Rough figures, taken from calculations and perturbed at random.

The approximate r2SCAN+rVV10 with HSE06 band edges data give the VBM of GaSe relative to AlGaN2 for the GaSe(0001) (P63/mmc)/orthorhombic AlGaN2(110) [wurtzite (10-10)] interface as about 1.1 eV.
We consider the cubic Ar(100)/cubic CsPbCl3(100) interface, for which the approximate r2SCAN+rVV10 with HSE06 band edges VBM of Ar relative to CsPbCl3 is about -5.6 eV.
For the L-Mg2NF(001)/cubic IrP3(100) interface, we find the approximate r2SCAN+rVV10 with HSE06 band edges VBM of Mg2NF relative to IrP3 to be -2.08 eV.
What does approximate r2SCAN+rVV10 with HSE06 band edges give for the VBM of AlSb relative to InNbO4 of the zinc-blende AlSb(110)/wolframite InNbO4(110) interface? 3.41 eV.
Density functional theory with approximate r2SCAN+rVV10 with HSE06 band edges puts the VBM of NaCl relative to AlAs for the cubic NaCl(100)/cubic AlAs(100) interface at -3.84 eV.
Checked the approximate r2SCAN+rVV10 with HSE06 band edges VBM of C relative to ScPtSb for Fd-3m C(110) on F-43m ScPtSb(110) and got -1.12 eV.
Estimated VBM of BaSiF6 relative to InSe for the rhombohedral BaSiF6(11-20)/InSe(0001) (P63/mmc) interface (approximate r2SCAN+rVV10 with HSE06 band edges): about -4.68 eV.
For R3m MoS2(0001) on P42/nmc Zn3P2(101), the VBM of MoS2 relative to Zn3P2 at the approximate r2SCAN+rVV10 with HSE06 band edges level of theory is -0.85 eV.
When the cubic CdS(110)/spinel ZnRh2O4(110) interface is treated with approximate r2SCAN+rVV10 with HSE06 band edges, the VBM of CdS relative to ZnRh2O4 is about -0.6 eV.
Within the approximate r2SCAN+rVV10 with HSE06 band edges approximation, the VBM of HfSe3 relative to In4Sn3O12 for the monoclinic HfSe3(001)/triclinic In4Sn3O12(001) interface takes the value about 2.64 eV.
[approximate r2SCAN+rVV10 with HSE06 band edges] The VBM of BiTaO4 relative to AlN for the α-BiTaO4(010)/hexagonal AlN(11-20) interface is about -1.66 eV.
Here the VBM of Ba2MgWO6 relative to CsS for the cubic Ba2MgWO6(110)/orthorhombic CsS(011) interface is given by approximate r2SCAN+rVV10 with HSE06 band edges as about -2.2 eV.
Turning to the cubic HfO2(110)/trigonal SiO2(10-10) interface, the approximate r2SCAN+rVV10 with HSE06 band edges VBM of HfO2 relative to SiO2 amounts to 0.15 eV.
Note on the tetragonal BaSrTi2O6(110) [perovskite (100)]/rhombohedral Ba2NF(10-14) interface: VBM of BaSrTi2O6 relative to Ba2NF with approximate r2SCAN+rVV10 with HSE06 band edges is -1.6 eV.
With the approximate r2SCAN+rVV10 with HSE06 band edges functional, the VBM of Bi2Se3O10 relative to Ga2AsP for the monoclinic Bi2Se3O10(110)/tetragonal Ga2AsP(100) [zincblende (110)] interface works out to about -2.61 eV.
With approximate r2SCAN+rVV10 with HSE06 band edges, the VBM of Sr3BiN relative to NdAlO3 for Pm-3m Sr3BiN(110) on R-3c NdAlO3(11-20) (remark: 4f levels left out) is about 4.85 eV.
